Estimated by a model fitted to DFT

When Pbcn Mo2C(010) on R3m Sb2TeSe2(0001) is calculated with surrogate r2SCAN+rVV10 (remark: this method failed a lab check: work of separation), the ideal work of separation (W_sep) is 1.68 J m⁻².
When YH2 (110) (Fm-3m) on top of Co (111) (Fm-3m) is calculated with surrogate r2SCAN+rVV10, the ideal work of separation (W_sep) is 2.12 J m⁻².